Li2CdSiO4 (space group I-42m) was studied in ML-DFT (r2SCAN), where its predicted band gap equals 3.3 eV. tetragonal NiFrO$_2$ (space group I$\bar{4}$2d) was studied in ML-r²SCAN+U, where its predicted band gap equals 1.6 eV. Within ML-r²SCAN+rVV10, orthorhombic PtY$_4$ (space group Cmce) is found to have a predicted band gap of 0.0 eV. Within ML-r²SCAN+rVV10, La4Tb3Sc2Ga2Si4 (space group P4/mbm) (remark: 4f levels left out) is found to have a predicted band gap of 0.0 eV. Within ML-DFT (r2SCAN), MgPd2Ce (space group I4/mmm) is found to have a predicted band gap of 0.0 eV. Within ML-r²SCAN+rVV10, tetragonal Bi$_8$Pd$_3$La$_4$ (space group P$\bar{4}$m2) is found to have a predicted band gap of 0.0 eV. Ti24In6C23 (space group Pbam) was studied in ML-DFT (r2SCAN), where its predicted band gap equals 0.0 eV. Within ML-r²SCAN+rVV10, trigonal HgCd$_{11}$Se$_{12}$ (space group P3m1) is found to have a predicted band gap of 0.7 eV.